{"compound": "a-Ca–Lu–Ge–O (30.8 at.% Ca, 10.4 at.% Lu, 4.1 at.% Ge and 54.6 at.% O)", "method": "ML-r2SCAN with HSE06's shift", "remark": "a learned potential made the glass; this method failed a lab check", "predicted Tauc gap [eV]": 4.40}
{"compound": "a-Sn–In–La–Si–O (15.4 at.% Sn, 11.7 at.% In, 8.1 at.% La, 1.5 at.% Si and 63.4 at.% O)", "method": "ML-r2SCAN with HSE06's shift", "remark": "a learned potential made the glass; this method failed a lab check", "predicted Tauc gap [eV]": 2.94}
{"compound": "a-Hf–Al–O–N (32.2 at.% Hf, 4.8 at.% Al, 46 at.% O and 17 at.% N)", "method": "ML-r2SCAN with HSE06's shift", "remark": "a learned potential made the glass; this method failed a lab check", "predicted Tauc gap [eV]": 3.80}
{"compound": "amorphous Si62Zr38 oxynitride with 7% N", "method": "ML-r2SCAN with HSE06's shift", "remark": "a learned potential made the glass; this method failed a lab check", "predicted Tauc gap [eV]": 4.97}